Al3P2Sb (RT): ML-estimated band gap = 2.0 electron volts
Ba8CoFe2O14 (RT): ML-estimated band gap = 1.8 electron volts